Surrogate-model predictions

With estimated r2SCAN, we obtain for vacancy-mediated Ni_C (V_C partner) in the 0 charge state in 4H-SiC an energy barrier for diffusion (excluding formation) of 4.27 eV.